Surrogate-model predictions

When F on N's site next to interstitial Be in wurtzite GaN is calculated with surrogate HSE06 (remark: shallow levels aren't counted), the E(+4/+2) − E_VBM is 1.43 eV.